# Estimates from a network trained on simulations for real and hypothetical materials

With ML-r2SCAN+rVV10, we obtain for Ra2Ca2BiPO (space group I4mm) a ΘD from the first moment of the phonon DOS of 282 K.
With ML-DFT (r2SCAN), we obtain for BaAgSb (space group Pnma) a ΘD from the first moment of the phonon DOS of 161 K.
With ML-DFT (r2SCAN), we obtain for CuZnSe₂ (space group P3m1) a ΘD from the first moment of the phonon DOS of 279 K.
With ML-DFT (r2SCAN), we obtain for La₄SnPb₃O₁₄ (space group Fd3̄m) a ΘD from the first moment of the phonon DOS of 559 K.